Surrogate-model predictions

Task: estimate the ML-predicted r2SCAN+rVV10 result for Fd-3m ZrMo2(111) grown on Pm-3m MgPd(100).
Answer: work of separation 4.13 J/m^2

Task: estimate the ML-predicted r2SCAN+rVV10 result for Imm2 SrSi6N8(100) on I-42d CuInS2(101).
Answer: work of separation 1.52 J/m^2

Q: What does ML-predicted r2SCAN+rVV10 give for P63/mmc Zr(0001) on R-3 ZnGeO3(0001) (remark: this method failed a lab check: work of separation)?
A: The work of separation is 2.12 J/m^2.

Task: estimate the ML-predicted r2SCAN+rVV10 result for Pnma SrHfO3(010) grown on Pm-3m CsPbCl3(100).
Answer: work of separation 1.14 J/m^2

Q: What does ML-predicted r2SCAN+rVV10 give for P4mm BaTiO3(100) grown on P-43m Cu3NbS4(100)?
A: The work of separation is 1.03 J/m^2.

Task: estimate the ML-predicted r2SCAN+rVV10 result for Pm-3m ScAl3(100) on Pm-3m VIr3(110).
Answer: work of separation 5.32 J/m^2

Task: estimate the ML-predicted r2SCAN+rVV10 result for Cmcm FeAl6(001) on I4/mmm MoSi2(101).
Answer: work of separation 2.96 J/m^2

Task: estimate the ML-predicted r2SCAN+rVV10 result for R-3m NaInSe2(10-14) grown on Fd-3m MgAl2O4(110).
Answer: work of separation 0.94 J/m^2